At the ML-r²SCAN level, a (101)-oriented surface of LaYFeCuPt<sub>2</sub> in I4/mmm shows a surface energy γ of 1.3 J/m2.
According to ML-GGA-PBEsol, a (100)-oriented surface of Pd<sub>4</sub>Ru<sub>7</sub>Ta<sub>2</sub>Sb<sub>2</sub> in Cmm2 has a surface energy γ of 1.3 J/m2.
At the ML-r2SCAN+rVV10 level, the (101) surface of PdSnSe3 in C2/m shows a surface energy γ of 0.3 J/m2.
At the ML-vdW-DF3-opt2 level, a (001)-oriented surface of Nb<sub>3</sub>S<sub>2</sub> in I4/mmm shows a surface energy γ of 0.3 J/m2.